All values below are estimates from a machine-learned model of what the named method would give, not calculations or measurements. Some random noise has been added.

Surrogate HSE06 predicts the binding energy (neutral pair relative to its separate neutral parts, positive if bound) for the 1NN complex of the Na_Cu substitutional defect with one Hf atom in place of a host Cu atom in cuprite Cu2O to be 1.1 eV.
For reference, the surrogate HSE06 defect-defect binding energy for WSe2 (P63/mmc) with As on the Se sublattice sitting right next to a single S atom replacing Se (remark: all defects neutral) is about 0.6 eV.
We report the surrogate HSE06 pair binding energy (energy of the isolated neutral defects minus that of the neutral pair) for the Ni_Hf substitutional defect and the Br-on-O substitution side by side in monoclinic HfO2 as about 6.0 eV.
Q: What is the surrogate HSE06 defect-pair binding energy for a defect pair in AlAs (F-43m) with an extra H atom between lattice sites next to one Cu atom in an interstitial position (remark: all defects neutral)? A: 1.21 eV.
In surrogate HSE06, the binding energy (neutral pair relative to its separate neutral parts, positive if bound) associated with a pair of adjacent defects in monolayer WS2 comprising one Bi atom in place of a host S atom and one Cl atom adsorbed on the sheet is about 1.4 eV.
The surrogate HSE06 prediction for the neutral-state binding energy of a complex of Ni on the W sublattice and one Al atom adsorbed on the sheet at nearest-neighbour separation in monolayer WSe2 is 3.2 eV.
In the case of one Hf atom in place of a host N atom paired with one Zr atom in an interstitial position at nearest-neighbour distance in orthorhombic Si2N2O, the pairing energy (isolated neutral defects minus neutral pair, positive if bound) from surrogate HSE06 is about 4.2 eV.
This section concerns a pair of adjacent defects in GaP (F-43m) comprising one Sc atom in an interstitial position and N on the P sublattice, whose defect-pair binding energy (all species neutral, positive for attraction) in surrogate HSE06 is 1.02 eV.
The short answer is that the surrogate HSE06 defect-pair binding energy (all species neutral, positive for attraction) for one Bi atom in place of a host Mo atom adjacent to an adsorbed Pt atom in monolayer MoTe2 is 1.9 eV.
Result for N substituting for O immediately neighbouring the Ag interstitial in hexagonal La2O3, surrogate HSE06 level, neutral-pair binding energy (positive when the pair is more stable than its separate neutral parts): about 3.6 eV.
